Machine-learning estimates, not calculations

[ML-estimated HSE06] monoclinic HfO2, N_O-N_i complex (remark: shallow levels aren't counted): CBM-referenced depth of ε(+2/+1) = 3.58 eV